Rough figures, taken from calculations and perturbed at random.

Applied to Sb for Ge in the film (site 6, with 5 Ti and 2 Si as neighbours) at a contact of amorphous Ti0.50(Si,Ge)0.50 on Si0.5Ge0.5, sample 6, approximate HSE06 + SOC gives the change in electron barrier height (ΔΦ$_B$,n) as about -0.08 eV.
As for Sn substituting for Si in plane 5 (site 4, 4 Si neighbors) at the a-Ti$_{0.33}$Si$_{0.67}$/Si interface, sample 4, the change in electron barrier height (ΔΦ$_B$,n) with approximate r2SCAN (VASP, relaxed, force limit: 0.01, spin orbit: False) comes out at -0.10 eV.
The change in electron barrier height (ΔΦ$_B$,n) for the P_Si defect at film site 4 of Si/a-Ti$_{0.50}$Si$_{0.50}$ interface sample 14 (coordination environment: 5 Ti, 3 Si), according to approximate r2SCAN (VASP, relaxed), is 0.1 eV.
Within the approximate r2SCAN (VASP, unrelaxed) approximation, the change in electron barrier height (ΔΦ$_B$,n) for the sulfur impurity occupying germanium site 8 in plane 5, surrounded by 1 Ge and 3 Si, at an amorphous Ti$_{0.50}$(Si,Ge)0.50 contact on Si$_{0.5}$Ge$_{0.5}$ (wide sample 3) takes the value -0.68 eV.
With the approximate r2SCAN (VASP, relaxed) functional, the change in electron barrier height (ΔΦ$_B$,n) for the B_Si defect at film site 4 of Si/a-Ti$_{0.50}$Si$_{0.50}$ interface sample 1 (coordination environment: 7 Ti, 2 Si) works out to about -0.14 eV.
With exchange and correlation described by approximate HSE06 + SOC, the change in electron barrier height (ΔΦ$_B$,n) for C for Si in the film (site 1, with 4 Ti and 1 Si as neighbours) at a contact of amorphous Ti0.50Si0.50 on Si, sample 1 is about -0.02 eV.
Evaluating the change in electron barrier height (ΔΦ$_B$,n) for Al for Si in plane 3 (site 1, with 4 Si as neighbours) at a contact of amorphous Ti0.50Si0.50 on Si, sample 14 with approximate r2SCAN (VASP, relaxed) gives 0.5 eV.
Going by approximate r2SCAN (Ansatz, unrelaxed), the change in electron barrier height (ΔΦ$_B$,n) for Ga substituting for Si in plane 3 (site 2, 4 Si neighbors) at the a-Ti$_{0.50}$Si$_{0.50}$/Si interface, sample 1 should be 0.44 eV.
The approximate r2SCAN (VASP, unrelaxed) prediction for the change in electron barrier height (ΔΦ$_B$,n) of P_Ge at the a-Ni$_{0.50}$(Si,Ge)0.50/Si$_{0.5}$Ge$_{0.5}$ contact (plane 3, site 2, 3 Ge + 1 Si neighbours, sample 3) is -0.45 eV.
With exchange and correlation described by approximate r2SCAN (VASP, unrelaxed, k points: 4), the change in electron barrier height (ΔΦ$_B$,n) for a-Ti$_{0.50}$(Si,Ge)0.50/Si$_{0.5}$Ge$_{0.5}$ contact sample no. 6 with As_Ge at film site no. 6 (5 Ti + 2 Si coordination) is 0.01 eV.
For reference, the approximate r2SCAN (VASP, relaxed) change in electron barrier height (ΔΦ$_B$,n) for the S-doped a-Ti$_{0.50}$(Si,Ge)0.50/Si$_{0.5}$Ge$_{0.5}$ contact (sample 1, dopant on Ge site 1 of the film, next to 1 Ti, 3 Ge and 1 Si) is about 0.14 eV.
Question: For the Al_Si defect at film site 3 of Si/a-Ti$_{0.33}$Si$_{0.67}$ interface sample 1 (coordination environment: 5 Ti, 2 Si), what is the change in electron barrier height (ΔΦ$_B$,n) in approximate r2SCAN (VASP, relaxed)? Answer: -0.2 eV.
Within approximate r2SCAN (VASP, relaxed, spin orbit: False), the change in electron barrier height (ΔΦ$_B$,n) for In for Si in plane 3 (site 3, with 1 Ni, 1 Ge and 3 Si as neighbours) at a contact of amorphous Ni0.50(Si,Ge)0.50 on Si0.5Ge0.5, sample 3 comes to 0.05 eV.
